Surrogate-model predictions

ML-estimated HSE06 gives fluorine at a carbon site paired with tin in place of one silicon atom in 4H-SiC (P63mc) a stabilization energy of the pair in F_C(+1) + Sn_Si(0) → F_C–Sn_Si(+1) of 1.06 eV.

surrogate HSE06 gives nickel replacing a carbon atom beside a boron atom occupying a carbon site in diamond (C) (remark: shallow levels aren't counted) a transition level below conduction band (+1/0) of 4.55 eV.

ML-predicted HSE06 gives Se on the N site beside Mn at an Al site in wurtzite AlN (P63mc) (remark: shallow levels aren't counted) a (+2/+1) level measured from the valence band maximum of 0.82 eV.

ML-estimated HSE06 gives Ta_Ga bound to a nearest-neighbour Ga vacancy with charge -1 in Ga2O3 (β-phase) a kinetic barrier to long-range diffusion of 2.84 eV.

ML-HSE06 gives a nearest-neighbor pair of a sodium atom at an interstitial site and substitutional selenium on the oxygen sublattice in alpha-quartz SiO2 (P3221) a binding energy at E_F = the conduction band's bottom of 1.22 eV.

surrogate HSE06 gives a complex of a Na_Hf substitution and an extra, interstitial Cr atom in m-HfO2 a binding energy (attraction positive) for Na_Hf(-1) + Cr_i(+4) → Na_Hf–Cr_i(+3) of 2.14 eV.

surrogate HSE06 gives the Zn_Zr-Cu_i complex in monoclinic ZrO2 (P21/c) a binding energy of the pair in charge state +3 of 0.7 eV.

ML-HSE06 gives Zr occupying one B site paired with the Sn-on-B substitution at nearest-neighbour distance in c-BN a binding energy, neutral complex from neutral partners of 1.67 eV.

ML-HSE06 predicts that interstitial lanthanum diffusion in BeO (P63mc) (wurtzite, charge +3) has a hopping barrier for long-range diffusion of 2.6 eV.

ML-HSE06 gives a complex of Nb on the Ga sublattice and Nb at a site normally held by Ga at nearest-neighbour separation in zinc-blende GaAs a complex binding energy with E_F at the conduction band's bottom of 0.34 eV.

ML-estimated HSE06 predicts that Re on W's site next to Sr on W's site in bulk 2H-WSe2 has a binding energy when E_F lies at mid-gap of 0.96 eV.

surrogate HSE06 gives zirconium in place of one gallium atom beside lithium at a gallium site in wurtzite GaN (P63mc) a fixed-charge binding energy for Li_Ga(-2) + Zr_Ga(+1) → Li_Ga–Zr_Ga(-1) of 1.19 eV.

ML-HSE06 predicts that C atom at an interstitial site in the +2 charge state in Al2O3 (C2/m) (θ-phase) has a migration energy of 1.43 eV.

estimated HSE06 predicts that S on the O sublattice as a nearest neighbour of one Al atom in place of a host Mg atom in MgO (Fm-3m) has a binding energy (positive if they attract) (Fermi level at the conduction band's bottom) of 0.26 eV.

ML-predicted HSE06 predicts that the nearest-neighbour configuration of one Li atom in place of a host Zn atom and the Cr_i defect in wurtzite ZnO (P63mc) has a binding energy for all-neutral constituents of 3.32 eV.

surrogate r2SCAN gives Br on interstitial sites in charge state +3 in ZrSiO4 (zircon-type) a hopping barrier for long-range diffusion of 1.27 eV.

ML-HSE06 predicts that a nearest-neighbor pair of a Si_P substitution and selenium on the phosphorus site in cubic InP (F-43m) has a Fermi-level-dependent binding energy at the valence band's top of 0.25 eV.

ML-predicted HSE06 predicts that the As_O-V_O complex in HfZrO4 (Pc) (an ordered alloy) has a binding energy (positive if they attract) (As_O(-1) + v_O(-2) → As_O–v_O(-3)) of 0.6 eV.

ML-estimated HSE06 predicts that Al replacing a Ti atom next to substitutional Be on the Ti sublattice in anatase TiO2 (I41/amd) has a pair binding energy (Al_Ti(-1) + Be_Ti(0) → Al_Ti–Be_Ti(-1)) of 0.55 eV.

ML-predicted HSE06 predicts that the 1NN complex of the Sr-on-Ge substitution with a single Ni interstitial in quartz-type GeO2 (remark: shallow levels aren't counted) has a transition level for +2/+1 relative to the VBM of 0.7 eV.

ML-estimated r2SCAN gives the +1 state of mobile interstitial P in ZnTe (zinc-blende) a migration energy of 0.55 eV.

estimated HSE06 gives interstitial Cu next to interstitial N in rhombohedral LaAlO3 (R-3c) (remark: shallow levels aren't counted) a (+1/0) level measured from the valence band maximum of 2.57 eV.

surrogate HSE06 gives nitrogen replacing an oxygen atom paired with rhenium replacing a zinc atom in InGaZnO4 (P2/m) (an ordered alloy) a pair binding energy (N_O(+4) + Re_Zn(+4) → N_O–Re_Zn(+8)) of -3.02 eV.